Crystal, Method, Remark, Young's modulus [GPa]
a-Fe₀.₅₃Sc₀.₁₄Ga₀.₁B₀.₂₃, ML-r²SCAN, a learned potential made the glass; the modulus is about 15% above a fully relaxed glass's, 136
a-Fe₀.₈₁Pt₀.₀₄Si₀.₀₈P₀.₀₇, ML-r²SCAN, a learned potential made the glass; the modulus is about 15% above a fully relaxed glass's, 145
non-crystalline Al₀.₄₄Bi₀.₂₉Se₀.₂₇, ML-r2SCAN+rVV10, a learned potential made the glass, 46.3
non-crystalline Al₀.₈La₀.₁₂Si₀.₀₈O₁.₅₄, ML-r2SCAN+rVV10, a learned potential made the glass, 128
non-crystalline La₀.₃₁Al₀.₃Si₀.₂₄Ta₀.₁₅O₁.₇₇, ML-r2SCAN+rVV10, a learned potential made the glass, 88
non-crystalline Hf₀.₅₁Ti₀.₃₉Nb₀.₁O₂.₀₅, ML-r2SCAN+rVV10, a learned potential made the glass, 132
non-crystalline Ag₀.₁₃Te₀.₁₃Se₀.₇₄, ML-r2SCAN+rVV10, a learned potential made the glass, 20.0
"non-crystalline ZrYOxNy (Zr:Y = 56:44, O:N = 50:50)", ML-r2SCAN+rVV10, a learned potential made the glass, 126
amorphous Co50P27B23, ML-r²SCAN, a learned potential made the glass; the modulus is about 15% above a fully relaxed glass's, 180
non-crystalline La₀.₇₅Te₀.₂₅O₁.₆₂₅, ML-r2SCAN+rVV10, a learned potential made the glass, 64
non-crystalline Si₀.₂₅Te₀.₄₃Se₀.₃₂, ML-r2SCAN+rVV10, a learned potential made the glass, 13.7
"non-crystalline SiAlCaOxNy (Si:Al:Ca = 45:38:17, O:N = 80:20)", ML-r2SCAN+rVV10, a learned potential made the glass, 113